Task: estimate the ML-DFT-r2SCAN result for V₄Te₃Ir₈S in Fm3̄m.
Answer: root-mean-square Fermi velocity 2.36 ×10⁵ m/s

Task: estimate the ML-DFT-r2SCAN result for La11Pt4Zn9 in Cmmm.
Answer: root-mean-square Fermi velocity 2.93 ×10⁵ m/s

Q: What does ML-DFT-r2SCAN give for TlFeY in P6̄2m?
A: The root-mean-square Fermi velocity is 2.49 ×10⁵ m/s.

Q: What does ML-DFT-r2SCAN give for Zn₄Au₂Al₃ in C2/m?
A: The root-mean-square Fermi velocity is 10.3 ×10⁵ m/s.

Task: estimate the ML-DFT-r2SCAN result for GaZn₃Pt₁₂ in P4/mmm.
Answer: root-mean-square Fermi velocity 4.33 ×10⁵ m/s

Task: estimate the ML-DFT-r2SCAN result for PdRh₃La₂Ge₄ in P4̄m2.
Answer: root-mean-square Fermi velocity 4.20 ×10⁵ m/s

Task: estimate the ML-DFT-r2SCAN result for Ni₉Cu₂Ca₃ in Immm.
Answer: root-mean-square Fermi velocity 2.79 ×10⁵ m/s

Task: estimate the ML-DFT-r2SCAN result for Pb₂Cr₄MnZrNaS₁₁ in P6₃mc.
Answer: root-mean-square Fermi velocity 1.62 ×10⁵ m/s